# Values estimated by a neural network for real and hypothetical materials (not simulated directly)

Au2As [P4/nmm] by ML-DFT-r2SCAN → −ε1/ε2 at 633 nm 0.30
trigonal Rh₂Ni₄Cu₄ScMg₁₁ [P3̄m1] by ML-DFT-r2SCAN → −ε1/ε2 at 633 nm 0.60